trigonal ZnGaFeSi7Os7Ru7 (P3m1) by ML-DFT (r2SCAN) -> absorptive part of the interband relative permittivity at 3 eV 18.5
monoclinic La4InGa3 (Pm) by ML-DFT (r2SCAN) -> absorptive part of the interband relative permittivity at 3 eV 10.2
orthorhombic Mg9Al2Zn (Cmm2) by ML-DFT (r2SCAN) -> absorptive part of the interband relative permittivity at 3 eV 4.23
Ca2GaNi (Pm-3m) by ML-DFT (r2SCAN) -> absorptive part of the interband relative permittivity at 3 eV 6.22
tetragonal CuRh2Si2 (P4/nmm) by ML-DFT (r2SCAN) -> absorptive part of the interband relative permittivity at 3 eV 13.5
tetragonal NiCuSr2 (P4/mmm) by ML-DFT (r2SCAN) -> absorptive part of the interband relative permittivity at 3 eV 6.79
Ta3Ge2 (P4/mbm) by ML-DFT (r2SCAN) -> absorptive part of the interband relative permittivity at 3 eV 14.2
SrRhPdSn2 (I-4m2) by ML-DFT (r2SCAN) -> absorptive part of the interband relative permittivity at 3 eV 8.2
orthorhombic Zr3TaVS3 (Cmcm) by ML-DFT (r2SCAN) -> absorptive part of the interband relative permittivity at 3 eV 12.8
orthorhombic Y2AuSi3 (Fddd) by ML-DFT (r2SCAN) -> absorptive part of the interband relative permittivity at 3 eV 13.8
orthorhombic Y3Cu2Sc3 (Cmcm) by ML-DFT (r2SCAN) -> absorptive part of the interband relative permittivity at 3 eV 8.6
orthorhombic Nb6Ta5Al (Immm) by ML-DFT (r2SCAN) -> absorptive part of the interband relative permittivity at 3 eV 15.9
orthorhombic ScAu5Al2 (Immm) by ML-DFT (r2SCAN) -> absorptive part of the interband relative permittivity at 3 eV 10.9
orthorhombic Y3Al5 (Cmcm) by ML-DFT (r2SCAN) -> absorptive part of the interband relative permittivity at 3 eV 12.7
monoclinic Zr3Pd7 (C2/m) by ML-DFT (r2SCAN) -> absorptive part of the interband relative permittivity at 3 eV 21.7
orthorhombic NbGe (Cmcm) by ML-DFT (r2SCAN) -> absorptive part of the interband relative permittivity at 3 eV 16.4
Ti12Nb3GaN14 (P4/mmm) by ML-DFT (r2SCAN) -> absorptive part of the interband relative permittivity at 3 eV 3.35
monoclinic SrCaNbNi2Bi3O13 (C2/m) by ML-r²SCAN+U -> absorptive part of the interband relative permittivity at 3 eV 3.34
tetragonal LaPd2Pt (P4/mmm) by ML-DFT (r2SCAN) -> absorptive part of the interband relative permittivity at 3 eV 17.5
monoclinic Ga3Al2Sn2 (C2/m) by ML-DFT (r2SCAN) -> absorptive part of the interband relative permittivity at 3 eV 10.1
Sc14Mn18NbCo7Ru (I4/mmm) by ML-DFT (r2SCAN) -> absorptive part of the interband relative permittivity at 3 eV 15.3
Ta4WC4 (Pnma) by ML-DFT (r2SCAN) -> absorptive part of the interband relative permittivity at 3 eV 15.8
tetragonal Ti8RhNa3 (P4/mmm) by ML-DFT (r2SCAN) -> absorptive part of the interband relative permittivity at 3 eV 12.4
orthorhombic Ga40Te16Rh7Au (Imm2) by ML-DFT (r2SCAN) -> absorptive part of the interband relative permittivity at 3 eV 19.4
hexagonal FeNi2Al9 (P6/mmm) by ML-DFT (r2SCAN) -> absorptive part of the interband relative permittivity at 3 eV 23.1
Sr6La3Sc3Mn4Pt4 (Amm2) by ML-DFT (r2SCAN) -> absorptive part of the interband relative permittivity at 3 eV 7.27
Cu2Au4AlGa (R-3m) by ML-DFT (r2SCAN) -> absorptive part of the interband relative permittivity at 3 eV 10.3
hexagonal BaAg2Y (P63/mmc) by ML-DFT (r2SCAN) -> absorptive part of the interband relative permittivity at 3 eV 5.98
triclinic Hf6Mo5P (P-1) by ML-DFT (r2SCAN) -> absorptive part of the interband relative permittivity at 3 eV 20.0
monoclinic Pt7Al5 (C2/m) by ML-DFT (r2SCAN) -> absorptive part of the interband relative permittivity at 3 eV 11.6
MgRh4 (Imma) by ML-DFT (r2SCAN) -> absorptive part of the interband relative permittivity at 3 eV 14.5
orthorhombic ZrTa4B6 (Cmmm) by ML-DFT (r2SCAN) -> absorptive part of the interband relative permittivity at 3 eV 14.6